Estimates, from a fitted model

ML-estimated bulk modulus [gigapascals]:
TmTe0.95Se0.05 [Fm-3m] = 67
Au3 B1 Ce1 [#99] = 110
Bi1 Br1 O11 Sb4 = 89
Na1 Te2 Tl1 = 20.3
potassium metagermanate (K2GeO3) = 47.4
Ge5 S1 Te4 = 37.0
Ag2 C2 Mg1 O6 = 86
Na1 Os2 P2 [#139] = 110
Mn2.43Fe0.47Ca0.12Al1.98Si2.97Ge0.03O12 [Ia-3d] = 176
Cr1 Gd1 O1 = 114
O4 Pt1 Si1 = 128
Ba1 Mg1 O6 Zr2 [#15] = 148
Ti1.9Zr0.1SnC = 151
Zr2.86N3O = 214
B3 O6 Yb1 = 132
Fe1 O4 Zn2 [#141] = 164
O3 Sc13 Sn4 Y3 = 87
Co0.95BPt0.05 = 289
Co1 I3 O9 = 35.0
Cu0.06Ag0.94TlI2 = 17.6
Ta0.42W0.58Sn = 150
Fe2 Nb1 O8 Ta1 = 200
Ce1 Co2 Ru2 = 158
Al2 Fe3 Ge3 O12 = 177